We used a machine-learned model to estimate what the named method would give for every value below; these are not calculations or measurements. Some random noise has been added.

Within the ML-r2SCAN approximation, the relaxed separation energy per unit area for the Ni(001)/zinc blende-type SiC(110) stack with H at 0.44 monolayer coverage between the layers (remark: not checked against measurements) takes the value 2.46 J/m2.
Question: For the AgMg(110)/TiSi-ended Mn5Si3-type Ti5Si3(10-11) stack with F at a coverage of 1 ML between the layers (remark: not checked against measurements), what is the work of separation in ML-r2SCAN? Answer: 0.7 J/m2.
Entry for Li(110) deposited over 9.2 P atoms per square nanometre on Ta2C(0001) (anti-CdI2 structure) (remark: this method has passed no lab check, and failed one on pairs that react): ML-r2SCAN+rVV10 film-substrate work of separation (including relaxation, with the impurity remaining on the surface where it is more stable) = 2.4 J/m².
In ML-r2SCAN+rVV10, the work of separation after relaxation associated with rock salt-type MgO(001) covered first with O at a coverage of 0.60 ML and then with CoAl(110) (remark: this method failed a lab check: a work of adhesion's change between two substrates) is 1.7 J/m2.
For Ag(001) on Ti2N(101) (anti-rutile structure) with Zr at 10.5 atoms per nm² where the two meet (remark: not checked against measurements), the relaxed adhesion energy (work per area to split the interface, minimized over which surface keeps the impurity) at the ML-r2SCAN level of theory is 2.5 J/m2.
At the ML-r2SCAN+rVV10 level, the work of adhesion (energy per area to part the interface into relaxed surfaces, leaving the impurity where the energy is lower) for Al(111) deposited over 2.3 atoms of B per square nanometre on rutile-type SnO2(110) (remark: this method failed a lab check: a work of adhesion's change between two substrates) is 1.93 J/m2.
Going by ML-r2SCAN+rVV10, the work of separation for Cu(001) bonded to V2C(111) (ζ-Fe2N structure) with 3.4 atoms/nm² of Cl in between (remark: this method has passed no lab check, and failed one on pairs that react) should be about 1.5 J/m².
Note that the ML-r2SCAN+rVV10 relaxed work of separation (impurity left on the energetically preferred surface) for Rh(111) on MnP-type PtSi(011) with 1.2e15 H atoms per square centimetre trapped beneath the film (remark: this method has passed no lab check, and failed one on pairs that react) is 2.33 J/m².
